Estimates from a network trained on simulations for possibly hypothetical materials (not first-principles results)

Crystal & Space group & Case & Theory & Result \\
\hline
Li(110)/β-gallia-type Ga$_{2}$O$_{3}$(100) interface & - & - & ML-r2SCAN+rVV10 with HSE06 band edges & Schottky barrier to the conduction band -0.14 eV \\
In2Ir2O7 & Fd-3m & (111) surface & an ML model of the study of adsorption in HSE06 (starting from r2SCAN's structures) & energy of sulfur adsorption with the Heyd–Scuseria–Ernzerhof (HSE06) functional -0.98 eV \\